Neural-network predictions for real and hypothetical materials (not simulated directly)

Calculations on Al on Ge's site in Ag2GeS3 (space group Cmc21) (in the growth that favours it most) with ML-r2SCAN with HSE06 band edges (remark: further charges may be stable) yield a defect formation energy with E$_{F}$ halfway between the VBM and CBM of 0.34 eV. Calculations on orthorhombic Al$_{2}$Ca$_{5}$Sb$_{6}$ (space group Pbam) with ML-r²SCAN yield an ε$_{inf}$ of 11.6. Calculations on the point defect Ga$_{Sc}$ in monoclinic scandium sesquioxide (space group C2/m) with ML-r2SCAN with HSE06 band edges (remark: further charges may be stable) yield a (0/−) thermodynamic transition level above the valence band edge of 4.90 eV. With ML-r2SCAN+rVV10 with HSE06 band edges, we obtain for ZrNCl monolayer/RuAl(110) (remark: this method failed a lab check) an n-type barrier height of 0.16 eV.